Compound	Symmetry	Theory	Remark	Result
stack of two Cs2IF(H2O) monolayers	-	ML-r2SCAN+rVV10	this method failed a lab check	work of adhesion (Wad) 0.415 J/m2
V12PtAl3	Pmmm	ML-r²SCAN	-	G 76 GPa
β-Ga2O3/β-Al0.25Ga1.75O3 on β-Al0.25In0.5Ga1.25O3(010)	-	an ML model of a dielectric-dependent hybrid with spin–orbit coupling	this method failed a lab check	conduction band offset of β-Al0.25Ga1.75O3 with respect to β-Ga2O3 0.22 eV
Ga16Cu3Ni8Pt	P4/mmm	ML-r²SCAN	-	compression modulus 139 GPa